fcc gold, dilute-limit N incorporation by ML-r²SCAN => ΔH_sol (elemental solute reference) 3.07 eV
Pt8Ba8O21(10-1) slab in C2 by ML-r²SCAN => ionisation energy 3.48 eV
Be(0001) on Y2O3(110) (bixbyite structure) by ML-r2SCAN+rVV10 with HSE06 band edges => φBn 2.15 eV
ordered HfGe0.25Si0.75(101) slab in P2_1/m by ML-GGA-PBEsol => E_surf 1.92 J/m2